Estimates, from a fitted model

For each compound: ML-estimated elastic modulus [GPa]; ML-estimated volume per atom [Å³]; ML-estimated Debye temperature [kelvin]
Cd₂Si₃S₈ = 48.5, 22.4, 270
CeVCu₂ = 72, 17.51, 210
AgCdLuSe₃ = 53, 24.9, 180
Cr3O = 237, 11.08, 500
MnGa₂As₂ = 84, 20.0, 260
Hf0.22Ta0.78N0.94 = 465, 10.90, 490
HfH2C2N10 [P-1] = 37.6, 13.09, 310
Ge2As2PdN2O7 = 58, 15.17, 300
La₂AlCo₉ = 107, 14.89, 280
K2SnTe2 [Immm] = 22.1, 39.1, 150
La₃MnAs₅ = 90, 23.6, 250
Ti₂TeC = 206, 15.09, 470
Si3Sn = 114, 23.0, 410
Ce₀.₉₂La₀.₀₈ = 33.0, 33.4, 130
Er₂Si₄O₁₁ = 133, 12.76, 480
Zr₃SiC₂ = 298, 14.82, 600
Hf0.25Nb0.75Ge2 = 254, 16.61, 440
Ti₈CdGa₄S₈ = 144, 16.49, 410
Nb₃.₆₆Ge₀.₃₄ = 157, 17.82, 300
Ga₆V₄C₇N₃ [Fm3̄m] = 290, 10.58, 590
YFe₆Si₆ [Cmcm] = 287, 12.71, 630
LiNd₂Ge₂ = 105, 23.3, 300
Eu₄Sb₂O = 71, 29.3, 210
Ta₀.₃₃Al₀.₂₀₁Ga₀.₁₃₄Fe₀.₃₃₅ = 246, 14.34, 390
Zr₀.₈V₀.₂ = 79, 21.4, 210
W₄Au₂O₁₁ = 138, 12.92, 290
CsH3C3N2 [P21/c] = 16.2, 14.19, 210
Al₅Cu₄Pt = 171, 14.07, 400
CrNb₂I₂O₁₁ = 108, 13.56, 360
Cu₀.₇₂Ni₀.₂₈ = 158, 11.49, 380
V3Si2 = 292, 13.21, 650
Nb0.57Rh0.43 = 221, 15.97, 340